Machine-learning estimates, not calculations

Q: What does surrogate hybrid DFT (HSE06) give for an interstitial chromium atom next to an interstitial fluorine atom in baddeleyite-type HfO2 (remark: shallow levels aren't counted)?
A: The transition level above valence band (-1/-2) is 5.1 eV.

Q: What does surrogate hybrid DFT (HSE06) give for a substitutional tungsten impurity at the zirconium site next to a substitutional zinc impurity at the zirconium site in monoclinic ZrO2?
A: The binding energy (positive if they attract) (W_Zr(-1) + Zn_Zr(-2) → W_Zr–Zn_Zr(-3)) is -0.18 eV.

Task: estimate the ML-hybrid DFT (HSE06) result for a vacancy of C next to interstitial Co in 4H-SiC (P63mc) (remark: shallow levels aren't counted).
Answer: transition level above valence band (+3/+2) 0.38 eV

Q: What does ML-hybrid DFT (HSE06) give for a substitutional beryllium impurity at the silicon site next to a substitutional rhenium impurity at the silicon site in alpha-quartz SiO2 (P3221)?
A: The binding energy (positive if they attract) (Be_Si(-2) + Re_Si(+1) → Be_Si–Re_Si(-1)) is 2.49 eV.